ML estimates for possibly hypothetical materials (not first-principles results).

Q: What does ML-HSE06 with spin–orbit coupling give for the Sn0.25Si0.75–Sn0.0625Si0.9375 heterointerface, strained to Si (001) (remark: this method failed a lab check)?
A: The valence band offset Ev(Si0.75Sn0.25) − Ev(Si0.9375Sn0.0625) is 0.41 eV.

Task: estimate the ML-HSE06 with spin–orbit coupling result for the InP0.8125As0.1875–Al0.5625In0.4375As heterointerface, strained to InP (001) (remark: this method failed a lab check).
Answer: valence band offset Ev(InAs0.1875P0.8125) − Ev(In0.4375Al0.5625As) -0.04 eV

Task: estimate the ML-HSE06 with spin–orbit coupling result for the Ga0.75Al0.25As–AlAs heterointerface, strained to InP (001) (remark: this method failed a lab check).
Answer: valence band offset Ev(Al0.25Ga0.75As) − Ev(AlAs) 0.44 eV

Task: estimate the ML-HSE06 with spin–orbit coupling result for the In0.1875Al0.0625Ga0.75As–Zn0.875Cd0.125S0.25Se0.75 heterointerface, strained to ZnSe (001) (remark: this method failed a lab check).
Answer: valence band offset Ev(In0.1875Al0.0625Ga0.75As) − Ev(Zn0.875Cd0.125S0.25Se0.75) 1.05 eV

Q: What does ML-HSE06 with spin–orbit coupling give for the Ga0.3125Al0.6875As–In0.1875Al0.5625Ga0.25As heterointerface, strained to AlSb (110) (remark: this method failed a lab check)?
A: The valence band offset Ev(Al0.6875Ga0.3125As) − Ev(In0.1875Al0.5625Ga0.25As) is -0.02 eV.

Task: estimate the ML-HSE06 with spin–orbit coupling result for Al0.0625Ga0.9375As0.3125P0.6875/Si0.875Sn0.125 on GaAs0.6875Sb0.3125(001) (remark: this method failed a lab check).
Answer: valence band offset Ev(Al0.0625Ga0.9375As0.3125P0.6875) − Ev(Si0.875Sn0.125) -0.19 eV

Task: estimate the ML-HSE06 with spin–orbit coupling result for the Cd0.0625Zn0.9375Se–Al0.3125Ga0.6875As0.3125P0.6875 heterointerface, strained to GaAs (001) (remark: this method failed a lab check).
Answer: valence band offset Ev(Zn0.9375Cd0.0625Se) − Ev(Al0.3125Ga0.6875As0.3125P0.6875) -0.53 eV

Task: estimate the ML-HSE06 with spin–orbit coupling result for Si0.875Ge0.125/Sn on Si0.75Ge0.25(001) (remark: this method failed a lab check).
Answer: valence band offset Ev(Si0.875Ge0.125) − Ev(Sn) -0.96 eV

Task: estimate the ML-HSE06 with spin–orbit coupling result for Al0.8125Ga0.1875As/In0.1875Ga0.8125As0.3125P0.6875 on GaAs(001) (remark: this method failed a lab check).
Answer: valence band offset Ev(Al0.8125Ga0.1875As) − Ev(In0.1875Ga0.8125As0.3125P0.6875) -0.21 eV

Task: estimate the ML-HSE06 with spin–orbit coupling result for the Ga0.4375Al0.5625N–Ga0.875In0.125N heterointerface, strained to AlN (0001) (remark: this method failed a lab check).
Answer: valence band offset Ev(Al0.5625Ga0.4375N) − Ev(In0.125Ga0.875N) -0.74 eV

Q: What does ML-HSE06 with spin–orbit coupling give for the Ga0.125In0.875As–Al0.3125In0.6875As heterointerface, strained to GaAs (110) (remark: this method failed a lab check)?
A: The valence band offset Ev(In0.875Ga0.125As) − Ev(In0.6875Al0.3125As) is 0.22 eV.

Q: What does ML-HSE06 with spin–orbit coupling give for the Ge–Ga0.3125In0.6875P heterointerface, strained to GaAs0.625P0.375 (110) (remark: this method failed a lab check)?
A: The valence band offset Ev(Ge) − Ev(In0.6875Ga0.3125P) is 0.91 eV.

Task: estimate the ML-HSE06 with spin–orbit coupling result for the GaAs–In0.625Al0.375As0.125P0.875 heterointerface, strained to In0.1875Al0.8125As0.8125Sb0.1875 (001) (remark: this method failed a lab check).
Answer: valence band offset Ev(GaAs) − Ev(In0.625Al0.375As0.125P0.875) 0.63 eV

Q: What does ML-HSE06 with spin–orbit coupling give for the In0.25Ga0.75As0.75Sb0.25–In0.1875Ga0.8125As0.5Sb0.5 heterointerface, strained to InP (001) (remark: this method failed a lab check)?
A: The valence band offset Ev(In0.25Ga0.75As0.75Sb0.25) − Ev(In0.1875Ga0.8125As0.5Sb0.5) is -0.18 eV.

Q: What does ML-HSE06 with spin–orbit coupling give for the Ge0.15625Si0.84375–Ge0.0625Si0.9375 heterointerface, strained to Si (001) (remark: this method failed a lab check)?
A: The valence band offset Ev(Si0.84375Ge0.15625) − Ev(Si0.9375Ge0.0625) is 0.10 eV.

Task: estimate the ML-HSE06 with spin–orbit coupling result for the In0.125Al0.1875Ga0.6875Sb–In0.375Al0.625As0.4375Sb0.5625 heterointerface, strained to InAs (110) (remark: this method failed a lab check).
Answer: valence band offset Ev(In0.125Al0.1875Ga0.6875Sb) − Ev(In0.375Al0.625As0.4375Sb0.5625) 0.50 eV

Q: What does ML-HSE06 with spin–orbit coupling give for the Ga0.3125Al0.6875N–Ga0.8125In0.1875N heterointerface, strained to GaN (0001) (remark: this method failed a lab check)?
A: The valence band offset Ev(Al0.6875Ga0.3125N) − Ev(In0.1875Ga0.8125N) is -0.63 eV.

Task: estimate the ML-HSE06 with spin–orbit coupling result for the Sn0.125Ge0.875–Ge0.75Si0.25 heterointerface, strained to Si0.25Ge0.75 (110) (remark: this method failed a lab check).
Answer: valence band offset Ev(Ge0.875Sn0.125) − Ev(Si0.25Ge0.75) 0.53 eV

Task: estimate the ML-HSE06 with spin–orbit coupling result for the In0.4375Ga0.5625As0.0625P0.9375–Al0.5625Ga0.4375As0.125P0.875 heterointerface, strained to Al0.125Ga0.875P (001) (remark: this method failed a lab check).
Answer: valence band offset Ev(In0.4375Ga0.5625As0.0625P0.9375) − Ev(Al0.5625Ga0.4375As0.125P0.875) 0.46 eV

Q: What does ML-HSE06 with spin–orbit coupling give for the Ga0.1875In0.8125P–In0.5625Al0.25Ga0.1875P heterointerface, strained to InP (001) (remark: this method failed a lab check)?
A: The valence band offset Ev(In0.8125Ga0.1875P) − Ev(In0.5625Al0.25Ga0.1875P) is 0.03 eV.

Task: estimate the ML-HSE06 with spin–orbit coupling result for the GaP0.875As0.125–Ge heterointerface, strained to Ge (110) (remark: this method failed a lab check).
Answer: valence band offset Ev(GaAs0.125P0.875) − Ev(Ge) -0.86 eV

Q: What does ML-HSE06 with spin–orbit coupling give for the In0.1875Ga0.8125As0.5P0.5–Al0.25In0.75P heterointerface, strained to GaAs (001) (remark: this method failed a lab check)?
A: The valence band offset Ev(In0.1875Ga0.8125As0.5P0.5) − Ev(In0.75Al0.25P) is 0.31 eV.

Q: What does ML-HSE06 with spin–orbit coupling give for the Ge0.90625Si0.09375–Ge0.4375Si0.5625 heterointerface, strained to Si (001) (remark: this method failed a lab check)?
A: The valence band offset Ev(Si0.09375Ge0.90625) − Ev(Si0.5625Ge0.4375) is 0.50 eV.

Task: estimate the ML-HSE06 with spin–orbit coupling result for the Ge0.78125Si0.21875–Ge0.34375Si0.65625 heterointerface, strained to GaP (001) (remark: this method failed a lab check).
Answer: valence band offset Ev(Si0.21875Ge0.78125) − Ev(Si0.65625Ge0.34375) 0.46 eV

Q: What does ML-HSE06 with spin–orbit coupling give for the Zn0.125Mg0.875S0.875Te0.125–Ge heterointerface, strained to AlP0.5625Sb0.4375 (001) (remark: this method failed a lab check)?
A: The valence band offset Ev(Zn0.125Mg0.875S0.875Te0.125) − Ev(Ge) is -2.10 eV.

Q: What does ML-HSE06 with spin–orbit coupling give for the GaSb0.0625As0.9375–AlP0.25As0.75 heterointerface, strained to GaAs (001) (remark: this method failed a lab check)?
A: The valence band offset Ev(GaAs0.9375Sb0.0625) − Ev(AlAs0.75P0.25) is 0.79 eV.

Task: estimate the ML-HSE06 with spin–orbit coupling result for the Ge–Ge0.6875Si0.3125 heterointerface, strained to GaAs (001) (remark: this method failed a lab check).
Answer: valence band offset Ev(Ge) − Ev(Si0.3125Ge0.6875) 0.23 eV

Q: What does ML-HSE06 with spin–orbit coupling give for the MgS0.4375Se0.5Te0.0625–GaP0.3125As0.6875 heterointerface, strained to GaAs (110) (remark: this method failed a lab check)?
A: The valence band offset Ev(MgS0.4375Se0.5Te0.0625) − Ev(GaAs0.6875P0.3125) is -1.50 eV.

Task: estimate the ML-HSE06 with spin–orbit coupling result for the Hg0.625Zn0.375S0.8125Te0.1875–ZnSe heterointerface, strained to GaAs (001) (remark: this method failed a lab check).
Answer: valence band offset Ev(Hg0.625Zn0.375S0.8125Te0.1875) − Ev(ZnSe) 0.31 eV

Q: What does ML-HSE06 with spin–orbit coupling give for the ZnTe–In0.25Al0.0625Ga0.6875As0.75Sb0.25 heterointerface, strained to GaSb (001) (remark: this method failed a lab check)?
A: The valence band offset Ev(ZnTe) − Ev(In0.25Al0.0625Ga0.6875As0.75Sb0.25) is -0.44 eV.

Task: estimate the ML-HSE06 with spin–orbit coupling result for the AlSb0.5625As0.4375–Al0.5625In0.4375As heterointerface, strained to InP (001) (remark: this method failed a lab check).
Answer: valence band offset Ev(AlAs0.4375Sb0.5625) − Ev(In0.4375Al0.5625As) 0.36 eV

Q: What does ML-HSE06 with spin–orbit coupling give for AlSb/Al0.875Ga0.125As0.5Sb0.5 on GaSb(110) (remark: this method failed a lab check)?
A: The valence band offset Ev(AlSb) − Ev(Al0.875Ga0.125As0.5Sb0.5) is 0.17 eV.